At the ML-DFT-r2SCAN level, Co2TeSb (No. 194) shows an interband ε2 at 5 eV of 10.
At the ML-DFT-r2SCAN level, MgMoIr2 (P4/mmm) shows an interband ε2 at 5 eV of 10.
At the ML-DFT-r2SCAN level, Ca3Cu10P4Pd4Pt4 (No. 82) shows an interband ε2 at 5 eV of 6.0.
According to ML-DFT-r2SCAN, Y7Ta2Ti4In15Pt14 (Cmmm) has an interband ε2 at 5 eV of 9.
According to ML-DFT-r2SCAN, CaLaNi2P2 (P63/mmc) has an interband ε2 at 5 eV of 7.3.
According to ML-DFT-r2SCAN, YZr2Al2 (No. 139) has an interband ε2 at 5 eV of 7.3.
At the ML-DFT-r2SCAN level, InRe4Si2 (No. 136) shows an interband ε2 at 5 eV of 15.
According to ML-r²SCAN+rVV10, InSnAs (No. 12) has an interband ε2 at 5 eV of 6.6.
At the ML-r²SCAN+rVV10 level, AgTa2Sb6 (No. 12) shows an interband ε2 at 5 eV of 11.
According to ML-DFT-r2SCAN, Y3Zn4 (Immm) has an interband ε2 at 5 eV of 7.4.
According to ML-DFT-r2SCAN, Mg18Sc6NiPd3 (No. 71) has an interband ε2 at 5 eV of 4.2.
At the ML-DFT-r2SCAN level, MnFe5B3 (P4/mbm) shows an interband ε2 at 5 eV of 8.2.